Estimates for ideal, clean interfaces

| formula | theory | remark | result |
|---|---|---|---|
| orthorhombic platinum digermanide (010)/tetragonal yttrium tetraboride (110) junction | ML-estimated r2SCAN+rVV10 | - | work of separation (WoS) 2.4 J m⁻² |
| cubic niobium-germanium(100)/rhombohedral ZnPtF6(01-12) junction | ML-estimated r2SCAN+rVV10 | this method failed a lab check: work of separation | work of separation (WoS) 4.7 J m⁻² |
| monoclinic Cu6Sn5(110)/face-centered cubic nickel(111) junction | ML-estimated r2SCAN+rVV10 | - | work of separation (WoS) 2.9 J m⁻² |
| inverse perovskite Ti3InN(100)/tetragonal BaNb4O6(001) junction | ML-estimated r2SCAN+rVV10 | - | work of separation (WoS) 3.6 J m⁻² |
| monoclinic Ni3Sn4(001)/rhombohedral Pd20Te7(01-12) junction | ML-estimated r2SCAN+rVV10 | - | work of separation (WoS) 2.3 J m⁻² |
| cubic hafnium carbide (100)/cubic iridium(100) junction | ML-estimated r2SCAN+rVV10 | - | work of separation (WoS) 4.1 J m⁻² |
| cubic Laves phase YPt2(110)/monoclinic zirconium trisulfide (001) junction | ML-estimated r2SCAN+rVV10 | this method failed a lab check: work of separation | work of separation (WoS) 1.8 J m⁻² |
| face-centered cubic lead(111)/CsCl-type HoRh(111) junction | ML-estimated r2SCAN+rVV10 | - | work of separation (WoS) 2.2 J m⁻² |
| rhombohedral RbDyO2(0001)/rhombohedral Ba3Nb2O8(0001) junction | ML-estimated r2SCAN+rVV10 | - | work of separation (WoS) 0.7 J m⁻² |
| hexagonal niobium nitride (10-11)/tetragonal Zr3Te(110) junction | ML-estimated r2SCAN+rVV10 | - | work of separation (WoS) 4.1 J m⁻² |
| Fm-3m HfB12(100) on Fm-3m Ir(100) | ML-estimated r2SCAN+rVV10 | - | work of separation (WoS) 6.3 J m⁻² |
| Ni(111) on Nb2C(0001) (anti-CdI2 structure) | ML-estimated r2SCAN+rVV10 | this method has passed no lab check, and failed one on pairs that react | interfacial cleavage energy 5.3 J m⁻² |
| P-3m1 Ho2O2Se(0001) on Fm-3m CdF2(111) | ML-estimated r2SCAN+rVV10 | - | work of separation (WoS) 1.6 J m⁻² |
| trigonal Ge2As2Te5(0001)/tetragonal silver indium selenide (101) junction | ML-estimated r2SCAN+rVV10 | - | work of separation (WoS) 0.3 J m⁻² |
| β-Co(100)/cubic perovskite potassium magnesium hydride (110) junction | ML-estimated r2SCAN+rVV10 | this method failed a lab check: work of separation | work of separation (WoS) 1.6 J m⁻² |
| bcc cesium(111)/β-ThCl4(100) junction | ML-estimated r2SCAN+rVV10 | this method failed a lab check: work of separation | work of separation (WoS) 0.8 J m⁻² |